Approximate values from a learned model for known or invented materials:

Task: estimate the ML-r²SCAN result for tetragonal YVO4(112) surface (space group No. 88).
Answer: surface energy 1.0 J/m²

Task: estimate the ML-r²SCAN result for the (10-10) surface of Mg2Al2Zn3Ga2W3 (space group P-6m2).
Answer: surface energy 1.5 J/m²